Estimates for ideal, clean interfaces

Calculations on orthorhombic NiGe(001) covered by hexagonal Pt₂Ge(101̄0) with ML-estimated r2SCAN+rVV10 yield an ideal work of separation (W_sep) of 2.84 J/m^2.